an ML model of a dielectric-dependent hybrid + SOC predicts that the β-In$_{0.25}$Ga$_{1.75}$O$_{3}$–β-Al$_{0.25}$In$_{0.5}$Ga$_{1.25}$O$_{3}$ heterointerface on β-Al$_{0.25}$Ga$_{1.75}$O$_{3}$(010) (remark: this method failed a lab check) has a conduction-band offset (β-Al$_{0.25}$In$_{0.5}$Ga$_{1.25}$O$_{3}$ minus β-In$_{0.25}$Ga$_{1.75}$O$_{3}$) of -0.1 eV.
an ML model of a dielectric-dependent hybrid + SOC gives the Ba$_{0.5}$Ca$_{0.5}$SnO$_{3}$–Ba$_{0.5}$Pb$_{0.5}$ZrO$_{3}$ heterointerface on SrHf$_{0.75}$Ti$_{0.25}$O$_{3}$(001) (remark: this method failed a lab check) a conduction-band offset (Ba$_{0.5}$Pb$_{0.5}$ZrO$_{3}$ minus Ba$_{0.5}$Ca$_{0.5}$SnO$_{3}$) of 1.4 eV.
an ML model of a dielectric-dependent hybrid + SOC predicts that the YGa$_{0.75}$Sc$_{0.25}$O$_{3}$–LaAl$_{0.75}$Ga$_{0.25}$O$_{3}$ heterointerface on YGa$_{0.75}$Sc$_{0.25}$O$_{3}$(001) (remark: this method failed a lab check) has a conduction-band offset (LaAl$_{0.75}$Ga$_{0.25}$O$_{3}$ minus YGa$_{0.75}$Sc$_{0.25}$O$_{3}$) of -0.7 eV.
an ML model of a dielectric-dependent hybrid + SOC predicts that the SrSnO$_{3}$–YScO$_{3}$ heterointerface on SrZrO$_{3}$(001) (remark: this method failed a lab check) has a conduction-band offset (YScO$_{3}$ minus SrSnO$_{3}$) of 2.9 eV.
an ML model of a dielectric-dependent hybrid + SOC gives the LaInO$_{3}$–Y$_{0.5}$Bi$_{0.5}$ScO$_{3}$ heterointerface on LaAl$_{0.25}$Sc$_{0.75}$O$_{3}$(001) (remark: this method failed a lab check) a conduction-band offset (Y$_{0.5}$Bi$_{0.5}$ScO$_{3}$ minus LaInO$_{3}$) of -0.1 eV.
an ML model of a dielectric-dependent hybrid + SOC gives the SrGeO$_{3}$–KTaO$_{3}$ heterointerface on SrSnO$_{3}$(001) (remark: this method failed a lab check) a conduction-band offset (KTaO$_{3}$ minus SrGeO$_{3}$) of 1.3 eV.
an ML model of a dielectric-dependent hybrid + SOC predicts that SrZr0.5Ti0.5O3/NaTa0.5Sb0.5O3 on YScO3(001) (remark: this method failed a lab check) has a conduction-band offset (NaTa$_{0.5}$Sb$_{0.5}$O$_{3}$ minus SrZr$_{0.5}$Ti$_{0.5}$O$_{3}$) of 0.0 eV.
an ML model of a dielectric-dependent hybrid + SOC predicts that Sr0.5Ca0.5HfO3/NaSbO3 on LSAT(001) (remark: this method failed a lab check) has a conduction-band offset (NaSbO$_{3}$ minus Sr$_{0.5}$Ca$_{0.5}$HfO$_{3}$) of -3.5 eV.
an ML model of a dielectric-dependent hybrid + SOC predicts that the SrSn$_{0.5}$Ti$_{0.5}$O$_{3}$–La$_{0.5}$Y$_{0.5}$ScO$_{3}$ heterointerface on KTaO$_{3}$(001) (remark: this method failed a lab check) has a conduction-band offset (La$_{0.5}$Y$_{0.5}$ScO$_{3}$ minus SrSn$_{0.5}$Ti$_{0.5}$O$_{3}$) of 1.4 eV.
an ML model of a dielectric-dependent hybrid + SOC gives the β-Al$_{1.5}$Ga$_{0.5}$O$_{3}$–β-AlIn$_{0.25}$Ga$_{0.75}$O$_{3}$ heterointerface on β-AlIn$_{0.5}$Ga$_{0.5}$O$_{3}$($\bar{2}$01) (remark: this method failed a lab check) a conduction-band offset (β-AlIn$_{0.25}$Ga$_{0.75}$O$_{3}$ minus β-Al$_{1.5}$Ga$_{0.5}$O$_{3}$) of -0.5 eV.
an ML model of a dielectric-dependent hybrid + SOC gives the BaHf$_{0.75}$Ti$_{0.25}$O$_{3}$–Ba$_{0.5}$Pb$_{0.5}$TiO$_{3}$ heterointerface on SrSn$_{0.5}$Ti$_{0.5}$O$_{3}$(001) (remark: this method failed a lab check) a conduction-band offset (Ba$_{0.5}$Pb$_{0.5}$TiO$_{3}$ minus BaHf$_{0.75}$Ti$_{0.25}$O$_{3}$) of -0.9 eV.
an ML model of a dielectric-dependent hybrid + SOC predicts that Sr0.5Ca0.5ZrO3/BaTiO3 on SrTiO3(001) (remark: this method failed a lab check) has a conduction-band offset (BaTiO$_{3}$ minus Sr$_{0.5}$Ca$_{0.5}$ZrO$_{3}$) of -2.0 eV.
an ML model of a dielectric-dependent hybrid + SOC gives the Sr$_{0.5}$Pb$_{0.5}$GeO$_{3}$–K$_{0.5}$Ag$_{0.5}$TaO$_{3}$ heterointerface on PbTiO$_{3}$(001) (remark: this method failed a lab check) a conduction-band offset (K$_{0.5}$Ag$_{0.5}$TaO$_{3}$ minus Sr$_{0.5}$Pb$_{0.5}$GeO$_{3}$) of 1.6 eV.
an ML model of a dielectric-dependent hybrid + SOC predicts that the BaSnO$_{3}$–YInO$_{3}$ heterointerface on SrZrO$_{3}$(001) (remark: this method failed a lab check) has a conduction-band offset (YInO$_{3}$ minus BaSnO$_{3}$) of 2.1 eV.
an ML model of a dielectric-dependent hybrid + SOC predicts that the Sr$_{0.5}$Pb$_{0.5}$Zr$_{0.25}$Ge$_{0.75}$O$_{3}$–AgTaO$_{3}$ heterointerface on SrTiO$_{3}$(001) (remark: this method failed a lab check) has a conduction-band offset (AgTaO$_{3}$ minus Sr$_{0.5}$Pb$_{0.5}$Zr$_{0.25}$Ge$_{0.75}$O$_{3}$) of -0.6 eV.
an ML model of a dielectric-dependent hybrid + SOC gives the La$_{0.5}$Bi$_{0.5}$ScO$_{3}$–K$_{0.5}$Ag$_{0.5}$Nb$_{0.75}$Sb$_{0.25}$O$_{3}$ heterointerface on SrTiO$_{3}$(001) (remark: this method failed a lab check) a conduction-band offset (K$_{0.5}$Ag$_{0.5}$Nb$_{0.75}$Sb$_{0.25}$O$_{3}$ minus La$_{0.5}$Bi$_{0.5}$ScO$_{3}$) of -1.7 eV.
an ML model of a dielectric-dependent hybrid + SOC predicts that the β-In$_{0.25}$Ga$_{1.75}$O$_{3}$–β-Al$_{1.5}$In$_{0.5}$O$_{3}$ heterointerface on β-AlIn$_{0.25}$Ga$_{0.75}$O$_{3}$(001) (remark: this method failed a lab check) has a conduction-band offset (β-Al$_{1.5}$In$_{0.5}$O$_{3}$ minus β-In$_{0.25}$Ga$_{1.75}$O$_{3}$) of 1.0 eV.
an ML model of a dielectric-dependent hybrid + SOC gives the KNbO$_{3}$–Ba$_{0.5}$Sr$_{0.5}$HfO$_{3}$ heterointerface on SrZr$_{0.75}$Sn$_{0.25}$O$_{3}$(001) (remark: this method failed a lab check) a conduction-band offset (Ba$_{0.5}$Sr$_{0.5}$HfO$_{3}$ minus KNbO$_{3}$) of 2.7 eV.
an ML model of a dielectric-dependent hybrid + SOC predicts that BaHf0.75Ti0.25O3/K0.5Ag0.5TaO3 on LaScO3(001) (remark: this method failed a lab check) has a conduction-band offset (K$_{0.5}$Ag$_{0.5}$TaO$_{3}$ minus BaHf$_{0.75}$Ti$_{0.25}$O$_{3}$) of -0.6 eV.
an ML model of a dielectric-dependent hybrid + SOC predicts that the PbTiO$_{3}$–La$_{0.5}$Y$_{0.5}$ScO$_{3}$ heterointerface on NdInO$_{3}$(001) (remark: this method failed a lab check) has a conduction-band offset (La$_{0.5}$Y$_{0.5}$ScO$_{3}$ minus PbTiO$_{3}$) of 2.8 eV.
an ML model of a dielectric-dependent hybrid + SOC predicts that the YScO$_{3}$–SrZr$_{0.25}$Sn$_{0.75}$O$_{3}$ heterointerface on SrSn$_{0.5}$Ti$_{0.5}$O$_{3}$(001) (remark: this method failed a lab check) has a conduction-band offset (SrZr$_{0.25}$Sn$_{0.75}$O$_{3}$ minus YScO$_{3}$) of -1.8 eV.
an ML model of a dielectric-dependent hybrid + SOC gives the Sr0.5Pb0.5SnO3–Na0.5Ag0.5TaO3 heterointerface grown on BiAl0.25Sc0.75O3(001) (remark: this method failed a lab check) a conduction-band offset (Na$_{0.5}$Ag$_{0.5}$TaO$_{3}$ minus Sr$_{0.5}$Pb$_{0.5}$SnO$_{3}$) of -0.1 eV.
an ML model of a dielectric-dependent hybrid + SOC gives the β-AlGaO$_{3}$–β-Al$_{0.5}$In$_{0.25}$Ga$_{1.25}$O$_{3}$ heterointerface on β-Al$_{0.25}$Ga$_{1.75}$O$_{3}$($\bar{2}$01) (remark: this method failed a lab check) a conduction-band offset (β-Al$_{0.5}$In$_{0.25}$Ga$_{1.25}$O$_{3}$ minus β-AlGaO$_{3}$) of -0.6 eV.
an ML model of a dielectric-dependent hybrid + SOC gives the β-In$_{0.25}$Ga$_{1.75}$O$_{3}$–β-AlIn$_{0.25}$Ga$_{0.75}$O$_{3}$ heterointerface on β-Al$_{0.75}$Ga$_{1.25}$O$_{3}$(001) (remark: this method failed a lab check) a conduction-band offset (β-AlIn$_{0.25}$Ga$_{0.75}$O$_{3}$ minus β-In$_{0.25}$Ga$_{1.75}$O$_{3}$) of 0.7 eV.
an ML model of a dielectric-dependent hybrid + SOC gives the β-Al$_{1.5}$In$_{0.25}$Ga$_{0.25}$O$_{3}$–β-AlGaO$_{3}$ heterointerface on β-Al$_{1.25}$Ga$_{0.75}$O$_{3}$($\bar{2}$01) (remark: this method failed a lab check) a conduction-band offset (β-AlGaO$_{3}$ minus β-Al$_{1.5}$In$_{0.25}$Ga$_{0.25}$O$_{3}$) of -0.1 eV.
an ML model of a dielectric-dependent hybrid + SOC predicts that the SrZr$_{0.5}$Hf$_{0.5}$O$_{3}$–YInO$_{3}$ heterointerface on SrSnO$_{3}$(001) (remark: this method failed a lab check) has a conduction-band offset (YInO$_{3}$ minus SrZr$_{0.5}$Hf$_{0.5}$O$_{3}$) of -0.7 eV.
an ML model of a dielectric-dependent hybrid + SOC gives the BiScO$_{3}$–NaTa$_{0.5}$Sb$_{0.5}$O$_{3}$ heterointerface on K$_{0.5}$Ag$_{0.5}$TaO$_{3}$(001) (remark: this method failed a lab check) a conduction-band offset (NaTa$_{0.5}$Sb$_{0.5}$O$_{3}$ minus BiScO$_{3}$) of 0.1 eV.
an ML model of a dielectric-dependent hybrid + SOC gives the Sr$_{0.5}$Pb$_{0.5}$Zr$_{0.75}$Hf$_{0.25}$O$_{3}$–BaZrO$_{3}$ heterointerface on PbTiO$_{3}$(001) (remark: this method failed a lab check) a conduction-band offset (BaZrO$_{3}$ minus Sr$_{0.5}$Pb$_{0.5}$Zr$_{0.75}$Hf$_{0.25}$O$_{3}$) of -0.1 eV.
an ML model of a dielectric-dependent hybrid + SOC predicts that the β-AlIn$_{0.25}$Ga$_{0.75}$O$_{3}$–β-Al$_{0.75}$In$_{0.5}$Ga$_{0.75}$O$_{3}$ heterointerface on β-In$_{0.25}$Ga$_{1.75}$O$_{3}$(001) (remark: this method failed a lab check) has a conduction-band offset (β-Al$_{0.75}$In$_{0.5}$Ga$_{0.75}$O$_{3}$ minus β-AlIn$_{0.25}$Ga$_{0.75}$O$_{3}$) of -0.4 eV.
an ML model of a dielectric-dependent hybrid + SOC predicts that Ba0.5Ca0.5Hf0.25Ti0.75O3/K0.5Na0.5TaO3 on KNbO3(001) (remark: this method failed a lab check) has a conduction-band offset (K$_{0.5}$Na$_{0.5}$TaO$_{3}$ minus Ba$_{0.5}$Ca$_{0.5}$Hf$_{0.25}$Ti$_{0.75}$O$_{3}$) of 0.1 eV.
an ML model of a dielectric-dependent hybrid + SOC predicts that the β-Al$_{1.5}$In$_{0.5}$O$_{3}$–β-AlGaO$_{3}$ heterointerface on β-AlGaO$_{3}$($\bar{2}$01) (remark: this method failed a lab check) has a conduction-band offset (β-AlGaO$_{3}$ minus β-Al$_{1.5}$In$_{0.5}$O$_{3}$) of 0.0 eV.
an ML model of a dielectric-dependent hybrid + SOC predicts that the Ba$_{0.5}$Sr$_{0.5}$ZrO$_{3}$–Sr$_{0.5}$Pb$_{0.5}$HfO$_{3}$ heterointerface on CaHfO$_{3}$(001) (remark: this method failed a lab check) has a conduction-band offset (Sr$_{0.5}$Pb$_{0.5}$HfO$_{3}$ minus Ba$_{0.5}$Sr$_{0.5}$ZrO$_{3}$) of -0.3 eV.